Estimates for ideal, clean interfaces

Calculations on a film of CoSn (10-10) [P6/mmm] on SiTe2 (10-10) [P-3m1] with ML-estimated r²SCAN+rVV10 yield a work of separation of 1.4 J/m². With ML-estimated r²SCAN+rVV10, we obtain for NiAl(110) on NbO(110) (niobium monoxide structure) (remark: this method has passed no lab check, and failed one on pairs that react) a work of separation of 2.7 J/m². Calculations on a film of CaMg2Sb2 (10-11) [P-3m1] on Ar (100) [Fm-3m] with ML-estimated r²SCAN+rVV10 yield a work of separation of 0.1 J/m². Calculations on a film of Mo2N (101) [I4_1/amd] on ZnSnSb2 (110) [I-42d] with ML-estimated r²SCAN+rVV10 (remark: this method failed a lab check: work of separation) yield a work of separation of 3 J/m². Calculations on a film of SrCaSi (001) [Pnma] on LaOCl (001) [P4/nmm] with ML-estimated r²SCAN+rVV10 yield a work of separation of 0.5 J/m². Calculations on a film of TaC (100) [Fm-3m] on LaCu2 (0001) [P6/mmm] with ML-estimated r²SCAN+rVV10 yield a work of separation of 2.3 J/m². With ML-estimated r²SCAN+rVV10, we obtain for a film of ZrO2 (001) [P4_2/nmc] on KAlF4 (001) [P4/mbm] a work of separation of 0.2 J/m². With ML-estimated r²SCAN+rVV10, we obtain for a film of MoSi2 (101) [I4/mmm] on CdS (110) [F-43m] (remark: this method failed a lab check: work of separation) a work of separation of 1.4 J/m². With ML-estimated r²SCAN+rVV10, we obtain for I4/mmm MoSi2(101) on F-43m AlSb(110) (remark: this method failed a lab check: work of separation) a work of separation of 1.5 J/m². With ML-estimated r²SCAN+rVV10, we obtain for a film of Ba3SnO (110) [Pm-3m] on RuO2 (100) [P4_2/mnm] a work of separation of 1.9 J/m². With ML-estimated r²SCAN+rVV10, we obtain for a film of Pd2Ge (10-10) [P-62m] on InSe (0001) [P-6m2] (remark: this method failed a lab check: work of separation) a work of separation of 0.8 J/m². With ML-estimated r²SCAN+rVV10, we obtain for a film of TiAl (101) on thortveitite-type Y2Si2O7 (110) (remark: this method failed a lab check: a work of adhesion's change between two substrates) a work of separation of 1.2 J/m². Calculations on a film of IrGe (001) [Pnma] on SnO2 (101) [P4_2/mnm] with ML-estimated r²SCAN+rVV10 (remark: this method failed a lab check: work of separation) yield a work of separation of 1.5 J/m². With ML-estimated r²SCAN+rVV10, we obtain for a film of V2AlC (0001) [P6_3/mmc] on MnTiO3 (01-12) [R-3] (remark: this method failed a lab check: work of separation) a work of separation of 2.9 J/m². With ML-estimated r²SCAN+rVV10, we obtain for a film of YSi2 (103) [I4_1/amd] on Ag3Sn (001) [Pmmn] a work of separation of 1.3 J/m². Calculations on a film of Cu (001) on FeB-type HfSi (210) with ML-estimated r²SCAN+rVV10 (remark: this method has passed no lab check, and failed one on pairs that react) yield a work of separation of 3.2 J/m². Calculations on a film of GaN (110) [F-43m] on Ag2GeS3 (110) [Cmc2_1] with ML-estimated r²SCAN+rVV10 yield a work of separation of 1.2 J/m². With ML-estimated r²SCAN+rVV10, we obtain for a film of Mo (110) on MoSi-ended A15-type Mo3Si (001) (remark: this method has passed no lab check, and failed one on pairs that react) a work of separation of 4.9 J/m². Calculations on Fm-3m Th(111) on P-3m1 Hf2N2S(0001) with ML-estimated r²SCAN+rVV10 (remark: this method failed a lab check: work of separation) yield a work of separation of 2.7 J/m². With ML-estimated r²SCAN+rVV10, we obtain for a film of NbRh3 (110) [Pm-3m] on MoSi2 (110) [I4/mmm] a work of separation of 4.8 J/m². Calculations on Cmcm ZrTe5(010) on Pm-3m LiTl(100) with ML-estimated r²SCAN+rVV10 yield a work of separation of 1.2 J/m². Calculations on Pm-3m YB6(111) on P21/c MoO2(10-1) with ML-estimated r²SCAN+rVV10 yield a work of separation of 2.2 J/m². Calculations on a film of Sn (100) [I4_1/amd] on Pd2Ge (11-21) [P-62m] with ML-estimated r²SCAN+rVV10 yield a work of separation of 1.7 J/m². Calculations on a film of HfO2 (11-1) [P2_1/c] on CuI (10-10) [P6_3mc] with ML-estimated r²SCAN+rVV10 yield a work of separation of 0.5 J/m². With ML-estimated r²SCAN+rVV10, we obtain for I4/mcm V5Si3(110) on Fm-3m YSb(100) a work of separation of 2.3 J/m². Calculations on Fd-3m YIr2(111) on Pm-3m Cu3Au(100) with ML-estimated r²SCAN+rVV10 yield a work of separation of 3.4 J/m². With ML-estimated r²SCAN+rVV10, we obtain for a film of Pt2Te3 (0001) [R-3m] on Pd3Sn (100) [Pm-3m] a work of separation of 1.9 J/m². With ML-estimated r²SCAN+rVV10, we obtain for a film of Cr (110) on Si-ended W5Si3-type W5Si3 (110) (remark: this method has passed no lab check, and failed one on pairs that react) a work of separation of 3.6 J/m². Calculations on P63/mmc Mg(0001) on I-42m Ag2ZnSnS4(103) with ML-estimated r²SCAN+rVV10 (remark: this method failed a lab check: work of separation) yield a work of separation of 1.4 J/m². With ML-estimated r²SCAN+rVV10, we obtain for I4/mcm Co2B(101) on P-3m1 SrZn2P2(10-11) (remark: this method failed a lab check: work of separation) a work of separation of 2.1 J/m². Calculations on a film of Bi2O2Te (101) [I4/mmm] on Cu2CdSiSe4 (010) [Pmn2_1] with ML-estimated r²SCAN+rVV10 yield a work of separation of 0.4 J/m². With ML-estimated r²SCAN+rVV10, we obtain for a film of IrGe (101) [Pnma] on Nb2B3 (010) [Cmcm] a work of separation of 4.3 J/m².